Throughout this document, values are a machine-learned model's estimates of what the named functional would produce, not calculations or measurements. Some random noise has been added.

According to ML-predicted r2SCAN, the segregation energy (final minus initial energy as the dopant leaves the semiconductor interior for the best interface site) for an extra Ag atom between lattice sites at an interface site in the Pt2Si (ThH2 type)/SiGe(110) stack (remark: an idealized interface) equals -1.8 eV.
With exchange and correlation described by ML-predicted HSE06, the binding energy (energy released when two neutral defects form a neutral pair) for the 1NN complex of the Zr_i defect with one Br atom in place of a host O atom in GeO2 (P3121) is about -0.7 eV.
Turning to an extra Zr atom between lattice sites with one Be atom in place of a host Si atom as its nearest neighbour in orthorhombic Si2N2O, the ML-predicted HSE06 neutral binding energy (referenced to the two isolated neutral defects, positive if pairing is favoured) amounts to 6.6 eV.
In ML-predicted r2SCAN, the segregation energy (negative when the best interface site is more stable than a site inside the semiconductor) associated with N substituting for Si placed at the Cd-on-Si(110) interface (remark: an idealized interface) is -2.09 eV.
